Neural-network predictions for real and hypothetical materials

ML-DFT-r2SCAN run on RhPtZnIn in Pmmm finished: enthalpy of formation = -0.53 eV/atom